Estimates, from a fitted model

Columns: ML-estimated formation enthalpy [eV/atom]; ML-estimated atomic volume [Å³]; ML-estimated melting temperature [K]
P4$_2$/mnm AsRhO$_4$ -1.21 10.15 1300
Ti$_6$MgO$_{13}$ -3.27 11.23 1900
YAgF$_4$ -3.32 13.87 1200
Sr$_3$PGa$_2$ClO$_7$ -2.84 16.03 1800
Sc$_{0.02}$Hf$_{0.98}$C$_{0.967}$ -1.09 12.77 4100
Zn$_2$GeS$_4$ -0.79 21.1 1300
Fe$_7$P$_4$ -0.47 11.30 1500
KCuS -0.88 23.1 1000
Ni$_{17}$Si$_4$ -0.36 10.76 1500
Pr$_3$Si$_{11}$ -0.40 19.18 1400
Zr$_{0.71}$Ti$_{0.29}$ -0.04 21.7 1700
P$\bar{6}$ CeAgF$_4$ -3.36 14.50 1300
PW2 -0.26 14.28 2300
In$_3$Ca -0.41 25.7 980
P$\bar{3}$m1 TiSe$_2$O$_8$ -1.36 13.20 840
In$_{0.05}$Cr$_{1.91}$Se$_3$ -0.70 19.83 1400